Machine-learning estimates, not calculations

According to ML-r²SCAN+rVV10, BiF3(101) with a Ta2C(0001) overlayer (remark: this method failed a lab check: work of separation) has a work of separation of 2.19 J/m².
At the ML-r²SCAN+rVV10 level, Pnma Ni3B(010) on I-42d MgGeP2(101) (remark: this method failed a lab check: work of separation) shows a work of separation of 3.62 J/m².
At the ML-r²SCAN+rVV10 level, ZrRh3(110) with an Ir2Si(100) overlayer shows a work of separation of 4.79 J/m².
According to ML-r²SCAN+rVV10, ScF3(100) with a Na(110) overlayer (remark: this method failed a lab check: work of separation) has a work of separation of 0.63 J/m².
According to ML-r²SCAN+rVV10, BaCl2(001) with a MnPd(110) overlayer (remark: this method failed a lab check: work of separation) has a work of separation of 0.59 J/m².
According to ML-r²SCAN+rVV10, P-3m1 PdTe2(0001) on P42/mnm MoO2(100) has a work of separation of 0.45 J/m².
At the ML-r²SCAN+rVV10 level, Ca2Pt3O8(0001) with a CoSn2(100) overlayer (remark: this method failed a lab check: work of separation) shows a work of separation of 1.08 J/m².
At the ML-r²SCAN+rVV10 level, P63/mmc Ti2GaN(0001) on P21212 Pd7Se4(100) shows a work of separation of 4.23 J/m².
At the ML-r²SCAN+rVV10 level, LiI(110) with a LaRu2(110) overlayer (remark: this method failed a lab check: work of separation) shows a work of separation of 0.92 J/m².
At the ML-r²SCAN+rVV10 level, SiO2(001) (P41212) with a Zr(10-10) overlayer (remark: this method failed a lab check: work of separation) shows a work of separation of 3.24 J/m².
According to ML-r²SCAN+rVV10, Na2S(110) with a CuS(0001) overlayer (remark: this method failed a lab check: work of separation) has a work of separation of 0.79 J/m².
According to ML-r²SCAN+rVV10, P4/mbm Mo3B2(201) on F-43m CdS(110) (remark: this method failed a lab check: work of separation) has a work of separation of 1.75 J/m².
At the ML-r²SCAN+rVV10 level, R-3m Pt2Te3(0001) on I4/mcm KN3(100) (remark: this method failed a lab check: work of separation) shows a work of separation of 0.23 J/m².
At the ML-r²SCAN+rVV10 level, Rb2P3(111) with a HoTl(110) overlayer (remark: this method failed a lab check: work of separation) shows a work of separation of 0.99 J/m².
At the ML-r²SCAN+rVV10 level, TlErS2(0001) with a rhombohedral InSe(0001) overlayer shows a work of separation of 0.2 J/m².
At the ML-r²SCAN+rVV10 level, KDyS2(10-14) with a Ru(0001) overlayer (remark: this method failed a lab check: work of separation) shows a work of separation of 1.64 J/m².
According to ML-r²SCAN+rVV10, hexagonal GaN(10-10) with a K2Pt(111) overlayer has a work of separation of 0.82 J/m².
At the ML-r²SCAN+rVV10 level, AgInTe2(001) with a Ca3SnO(100) overlayer shows a work of separation of 1.47 J/m².
According to ML-r²SCAN+rVV10, KBiS2(11-20) with an In(101) overlayer (remark: this method failed a lab check: work of separation) has a work of separation of 0.55 J/m².
At the ML-r²SCAN+rVV10 level, I4/mmm TaNi2(001) on P4/nmm SrTiN2(001) (remark: this method failed a lab check: work of separation) shows a work of separation of 1.45 J/m².
According to ML-r²SCAN+rVV10, Cs2PtCl6(110) with a ZnTiO3(10-14) overlayer has a work of separation of 0.34 J/m².
According to ML-r²SCAN+rVV10, I4/mmm In(001) on R-3m RbSmSe2(10-11) (remark: this method failed a lab check: work of separation) has a work of separation of 0.38 J/m².
According to ML-r²SCAN+rVV10, F-43m LiAlGe(110) on P63/mmc K3Bi(10-10) has a work of separation of 0.42 J/m².
According to ML-r²SCAN+rVV10, Fd-3m Si(111) on P42/mnm CoF2(100) has a work of separation of 1.65 J/m².
At the ML-r²SCAN+rVV10 level, ThO2(110) with a KErS2(10-14) overlayer shows a work of separation of 1.08 J/m².
According to ML-r²SCAN+rVV10, Nb3Pt(110) with an A15 W(100) overlayer has a work of separation of 5.41 J/m².
According to ML-r²SCAN+rVV10, ZrS2(0001) with an As(0001) overlayer (remark: this method failed a lab check: work of separation) has a work of separation of 0.4 J/m².
At the ML-r²SCAN+rVV10 level, MgB4(101) with a BaS(100) overlayer shows a work of separation of 1.41 J/m².
According to ML-r²SCAN+rVV10, Fe(110) on IrO2(101) (rutile structure) (remark: this method has passed no lab check, and failed one on pairs that react) has a work of separation of 4.08 J/m².
According to ML-r²SCAN+rVV10, LaLuO3(100) with a ZnSe(110) overlayer has a work of separation of 1.23 J/m².
According to ML-r²SCAN+rVV10, P4/mmm NbRu(101) on Pmmn TaNi3(001) has a work of separation of 4.67 J/m².
At the ML-r²SCAN+rVV10 level, Os(0001) with a Ta2N(0001) overlayer shows a work of separation of 6.47 J/m².